| compound | space group | theory | electron-phonon resistivity at 300 K [micro-ohm cm] |
|---|---|---|---|
| Ca8Sc2Mn2Zn4Ag3 | R3 | ML-DFT-r2SCAN | 77 |
| ErH₂ | Fm-3m | ML-DFT-r2SCAN | 14.5 |
| BiTl₄Se₂ | Cmcm | ML-DFT-r2SCAN | 139 |
| SnLu₂C | P6₃/mmc | ML-DFT-r2SCAN | 20.8 |
| Ir₆FeV | P4/mmm | ML-DFT-r2SCAN | 18.8 |
| Hg₃Tl₆Y₂Ca | Cmm2 | ML-DFT-PBEsol | 43.3 |
| Cd₂Ta₃N | P4₁32 | ML-DFT-r2SCAN | 71 |
| Ti₂Cu₂Sr | I4/mmm | ML-DFT-r2SCAN | 44.1 |